Surrogate-model predictions

Q: What does surrogate r²SCAN+rVV10 give for the hexagonal Zn(0001)/hexagonal PdTe(10-10) interface?
A: The separation work is 0.9 J m-2.

Task: estimate the surrogate r²SCAN+rVV10 result for the trigonal Ta2C(0001)/tetragonal BaAl2Te4(100) interface (remark: this method failed a lab check: work of separation).
Answer: separation work 2 J m-2

Task: estimate the surrogate r²SCAN+rVV10 result for the cubic SrTl(111)/cubic SrPd2(111) interface.
Answer: separation work 1.9 J m-2

Task: estimate the surrogate r²SCAN+rVV10 result for the tetragonal CoPt(101)/monoclinic TaAs2(10-1) interface.
Answer: separation work 2.3 J m-2